* Ni3Au3Se8 (nickel gold selenide) (R-3m): ML-r2SCAN+rVV10 energy of formation -0.17 eV/atom
* Mo–Si–N glass (64 at.% Mo, 20 at.% Si and 16 at.% N): ML-r²SCAN (remark: a learned potential made the glass; the modulus is about 15% above a fully relaxed glass's) Young's modulus 209 GPa